> what's the room-temperature ML-estimated band gap of Bi3S2ClO11?
3.96 electronvolts